Machine-learning estimates:

β-Al0.5In0.25Ga1.25O3/β-Al1.5In0.5O3 heterojunction grown on β-Al0.25Ga1.75O3(001) by an ML model of a dielectric-dependent hybrid with spin–orbit coupling (remark: this method failed a lab check) → conduction-band edge of β-Al1.5In0.5O3 above that of β-Al0.5In0.25Ga1.25O3 0.60 eV
LaScO3/BaSn0.25Ti0.75O3 heterojunction grown on BaSn0.5Ge0.5O3(001) by an ML model of a dielectric-dependent hybrid with spin–orbit coupling (remark: this method failed a lab check) → conduction-band edge of BaSn0.25Ti0.75O3 above that of LaScO3 -2.68 eV
β-Al1.5Ga0.5O3/β-Al0.75Ga1.25O3 heterojunction grown on β-Al1.25In0.25Ga0.5O3(−201) by an ML model of a dielectric-dependent hybrid with spin–orbit coupling (remark: this method failed a lab check) → conduction-band edge of β-Al0.75Ga1.25O3 above that of β-Al1.5Ga0.5O3 -0.64 eV
Na0.5Ag0.5TaO3/NaTaO3 heterojunction grown on Sr0.5Ca0.5Zr0.25Ti0.75O3(001) by an ML model of a dielectric-dependent hybrid with spin–orbit coupling (remark: this method failed a lab check) → conduction-band edge of NaTaO3 above that of Na0.5Ag0.5TaO3 0.15 eV
KNb0.75Sb0.25O3/K0.5Ag0.5Ta0.25Nb0.75O3 heterojunction grown on SrHfO3(001) by an ML model of a dielectric-dependent hybrid with spin–orbit coupling (remark: this method failed a lab check) → conduction-band edge of K0.5Ag0.5Ta0.25Nb0.75O3 above that of KNb0.75Sb0.25O3 0.07 eV
BaTiO3/CaZr0.75Ti0.25O3 heterojunction grown on SrTiO3(001) by an ML model of a dielectric-dependent hybrid with spin–orbit coupling (remark: this method failed a lab check) → conduction-band edge of CaZr0.75Ti0.25O3 above that of BaTiO3 1.14 eV
KTa0.5Sb0.5O3/AgTaO3 heterojunction grown on PbHf0.5Ge0.5O3(001) by an ML model of a dielectric-dependent hybrid with spin–orbit coupling (remark: this method failed a lab check) → conduction-band edge of AgTaO3 above that of KTa0.5Sb0.5O3 -0.71 eV
Sr0.5Pb0.5SnO3/LaScO3 heterojunction grown on Ba0.5Sr0.5HfO3(001) by an ML model of a dielectric-dependent hybrid with spin–orbit coupling (remark: this method failed a lab check) → conduction-band edge of LaScO3 above that of Sr0.5Pb0.5SnO3 2.54 eV
β-Al0.25In0.5Ga1.25O3/β-Al1.25Ga0.75O3 heterojunction grown on β-Al1.5In0.5O3(−201) by an ML model of a dielectric-dependent hybrid with spin–orbit coupling (remark: this method failed a lab check) → conduction-band edge of β-Al1.25Ga0.75O3 above that of β-Al0.25In0.5Ga1.25O3 1.03 eV
CaTiO3/NaTaO3 heterojunction grown on Ba0.5Pb0.5Hf0.5Ti0.5O3(001) by an ML model of a dielectric-dependent hybrid with spin–orbit coupling (remark: this method failed a lab check) → conduction-band edge of NaTaO3 above that of CaTiO3 0.16 eV
Ba0.5Sr0.5ZrO3/Ba0.5Sr0.5TiO3 on SrZr0.5Hf0.5O3(001) by an ML model of a dielectric-dependent hybrid with spin–orbit coupling (remark: this method failed a lab check) → conduction-band edge of Ba0.5Sr0.5TiO3 above that of Ba0.5Sr0.5ZrO3 -1.60 eV
NaTa0.25Sb0.75O3/KTaO3 heterojunction grown on YScO3(001) by an ML model of a dielectric-dependent hybrid with spin–orbit coupling (remark: this method failed a lab check) → conduction-band edge of KTaO3 above that of NaTa0.25Sb0.75O3 0.24 eV
BiSc0.5Lu0.5O3/SrHfO3 heterojunction grown on LSAT(001) by an ML model of a dielectric-dependent hybrid with spin–orbit coupling (remark: this method failed a lab check) → conduction-band edge of SrHfO3 above that of BiSc0.5Lu0.5O3 1.45 eV
β-Al1.25Ga0.75O3/β-Al0.5Ga1.5O3 heterojunction grown on β-Ga2O3(001) by an ML model of a dielectric-dependent hybrid with spin–orbit coupling (remark: this method failed a lab check) → conduction-band edge of β-Al0.5Ga1.5O3 above that of β-Al1.25Ga0.75O3 -0.72 eV
BiAl0.25Sc0.75O3/LaScO3 heterojunction grown on Sr0.5Pb0.5Sn0.75Ti0.25O3(001) by an ML model of a dielectric-dependent hybrid with spin–orbit coupling (remark: this method failed a lab check) → conduction-band edge of LaScO3 above that of BiAl0.25Sc0.75O3 1.97 eV
β-Al1.5Ga0.5O3/β-Al0.75In0.25GaO3 heterojunction grown on β-AlGaO3(−201) by an ML model of a dielectric-dependent hybrid with spin–orbit coupling (remark: this method failed a lab check) → conduction-band edge of β-Al0.75In0.25GaO3 above that of β-Al1.5Ga0.5O3 -0.78 eV